Surrogate-model predictions

[surrogate HSE06] m-ZrO2, nearest-neighbor pair of interstitial sodium and a vacancy on the zirconium site: binding energy (positive if they attract) (between neutral defects) = 5.2 eV